Surrogate-model predictions

With ML-HSE06, we obtain for the Liᵢ–V_O pair in α-quartz silica a pairing energy for neutral pair from neutral constituents (energy cost of separating the pair) of 1.42 eV.

With estimated HSE06, we obtain for the Oᵢ–As_C pair in 4H-silicon carbide a pairing energy for As_C⁺ + Oᵢ²⁻ → (As_C–Oᵢ)⁻ (energy cost of separating the pair) of 0.93 eV.